These calculated values have been blurred a little, so none is exact

Within approximate HSE06, the As_Si-V_C pair in 4H-SiC is found to have a binding energy of the complex formed via As_Si(+1) + v_C(+2) → As_Si–v_C(+3) of -0.1 eV.

La substituting for Hf in the first coordination shell of Mg substituting for Hf in polar orthorhombic HfO2 was studied in approximate HSE06 (remark: the host may rearrange around La_Hf–Mg_Hf(+2); the host may rearrange around La_Hf–Mg_Hf(+1)), where its ε(+2/+1) above the valence band maximum equals 0.26 eV.

Within approximate HSE06, Cl on O's site next to a vacancy of O in corundum (Al2O3) is found to have a binding energy (positive if they attract) (between neutral defects) of 1.72 eV.